Properties predicted by machine learning for real and hypothetical materials:

With ML-r2SCAN+rVV10, we obtain for YMg(110) [Pm-3m] with an yttrium dihydride (111) [Fm-3m] overlayer a shortest nearest-neighbor distance across the interface of 2.08 Å.